# A fitted model's guesses (not simulated directly)

At the ML-r²SCAN+rVV10 level, amorphous Si0.71Zr0.21Hf0.08O2 (remark: a learned potential made the glass) shows a density (d) of 3.26 g cm⁻³.
According to ML-r²SCANh, CuYS2 (P-1) has an optical permittivity ε_opt of 6.82.
At the ML-HSE06 level, a fluorine-on-oxygen substitution in BaIn2O4 (P2_1/c) (remark: further charges may be stable) shows a trap level Et − Ev (1+/0) of 2.69 eV.
At the ML-r²SCAN with HSE06 band edges level, a bismuth-on-boron antisite defect in SrBiO(BO3) (C2/m) (remark: further charges may be stable) shows a trap level Et − Ev (1+/0) of 1.30 eV.
At the ML-r²SCAN+rVV10 with HSE06 band edges level, rhombohedral CaCN2(11-20) covered by cubic ScNiSb(100) shows a VBO (film relative to the substrate) of 2.72 eV.
At the ML-r²SCAN+rVV10 level, Zr8Zn7CuO24 (103) (I4mm) shows an ionization potential (IP) of 6.01 eV.
According to an ML model of a learned potential, amorphous Ge16Si16Te68 has a mass per unit volume of 4.79 g cm⁻³.
At the ML-HSE06 level, Mn3TeO8 (-111) (P1) (from the bulk band edges) shows an ionization potential (IP) of 7.60 eV.
According to ML-r2SCAN, Na3Sb (Fm-3m) has an effective hole mass of 0.76 m0.
At the ML-PBEsol level, La2Mg3Sc4N8 (P-3) shows an estimated band gap of 0.72 eV.
According to ML-r²SCAN+rVV10, Cs2ZnCr4SiS10 (P21/c) has an effective hole mass of 6.8 m0.
According to ML-r2SCAN, Ba4BiFeO8 (Cmmm) has a formation enthalpy of -2.34 eV/atom.